Rough figures, taken from calculations and perturbed at random

Mg on Ti's site in tetragonal SrTiO3 [I4/mcm] was studied in approximate hybrid DFT (HSE06) (remark: sensitive to the host's soft mode; the perfect host can distort, which the reference lacks; the host may rearrange around Mg_Ti(0)), where its (2-/0) thermodynamic transition level above the valence band edge equals 1.04 eV.